Estimates, from a fitted model

# ML-estimated thermal conductivity [W/(m K)]; ML-estimated linear thermal expansion coefficient [10⁻⁶/K]; ML-estimated highest phonon frequency [meV]; ML-estimated bulk modulus [gigapascals]
V2SbP: 7.1, 10.6, 49.0, 122
NdTaSb3: 9.4, 12.0, 26.0, 87
Be2Si (space group No. 225): 42.0, 7.6, 66.0, 105
Cd0.0084Zn0.8316Be0.04Mg0.12Se: 3.57, 8.1, 49.4, 64
K3Nd3Ti8O22: 1.96, 10.0, 105, 143
InBa3P3: 1.06, 13.7, 34.4, 37.7
AlLiS2: 10.4, 9.0, 57.8, 50
Bi3.79S2.47Se0.53: 0.66, 15.6, 29.2, 45.9